Approximate values: calculated results with some random noise added.

System: the arsenic–fluorine complex (As_N–F_N) in wurtzite GaN; functional: approximate r2SCAN meta-GGA; lowest energy found at a separation of 4.5 Å relative to the nearest-neighbor pair (charge state +2): about 0.1 eV.
In approximate r2SCAN meta-GGA, the lowest energy found at a separation of 4.92 Å relative to the nearest-neighbor pair (charge state -3) associated with Ba on Hf's site next to N on O's site in monoclinic HfO2 (P21/c) is about -0.72 eV.
The table lists the approximate r2SCAN meta-GGA lowest energy found at a separation of 4.03 Å relative to the nearest-neighbor pair (charge state +2) for the fluorine–fluorine complex (F_O–F_O) in monoclinic ZrO₂ (P2₁/c, no. 14) as 0.02 eV.
This section concerns the beryllium–nitrogen complex (Be_Ga–N_O) in β-Ga₂O₃ (C2/m, no. 12), whose lowest energy found at a separation of 4.41 Å relative to the nearest-neighbor pair (charge state -2) in approximate r2SCAN meta-GGA is -0.72 eV.
The approximate r2SCAN meta-GGA functional places the lowest energy found at a separation of 3.79 Å relative to the nearest-neighbor pair (charge state 0) for F on O's site next to Li on Zn's site in wurtzite ZnO (P63mc) at about 0.42 eV.
The lowest energy found at a separation of 4.8 Å relative to the nearest-neighbor pair (charge state +3) for Si on Sc's site next to a vacancy of O in cubic Sc2O3 (Ia-3), according to approximate r2SCAN meta-GGA, is about 0.3 eV.
